compound & functional & remark & Young's modulus E [GPa] \\
\hline
amorphous Nb50Ti40Sc5Zr5 oxide & ML-r²SCAN+rVV10 & a learned potential made the glass & 93 \\
glassy ZrLaHfO$_{x}$ (Zr:La:Hf = 71:15:14) & ML-r²SCAN+rVV10 & a learned potential made the glass & 129 \\
glassy TiNbZrO$_{x}$ (Ti:Nb:Zr = 51:26:23) & ML-r²SCAN+rVV10 & a learned potential made the glass & 113 \\
glassy ZnBPO$_{x}$ (Zn:B:P = 51:29:20) & ML-r²SCAN+rVV10 & a learned potential made the glass & 66 \\